Surrogate-model predictions

estimated r2SCAN+rVV10 run on YP(100) [Fm-3m] on top of Ni(110) [Fm-3m] finished: work of separation = 2.6 J/m²
estimated r2SCAN+rVV10 run on HfSiS(001) [P4/nmm] on top of CuTe(001) [Pmmn] finished: work of separation = 0.31 J/m²
estimated r2SCAN+rVV10 run on Sr2PdO3(001) [Immm] on top of TiCoSb(110) [F-43m] finished: work of separation = 1.46 J/m²
estimated r2SCAN+rVV10 run on Mo2N(001) [I41/amd] on top of TaB(001) [Cmcm] finished: work of separation = 4.4 J/m²
estimated r2SCAN+rVV10 run on Nb3Si2(110) [P4/mbm] on top of HfSi2(010) [Cmcm] finished: work of separation = 4.01 J/m²
estimated r2SCAN+rVV10 run on Pm-3m HoHg(100) on R-3c Ga2O3(0001) (remark: this method failed a lab check: work of separation) finished: work of separation = 3.2 J/m²
estimated r2SCAN+rVV10 run on Ta2C(0001) [P-3m1] on top of LaH2(111) [Fm-3m] finished: work of separation = 2.37 J/m²
estimated r2SCAN+rVV10 run on Tl(10-11) [P63/mmc] on top of RbAlF4(100) [P4/mbm] (remark: this method failed a lab check: work of separation) finished: work of separation = 0.3 J/m²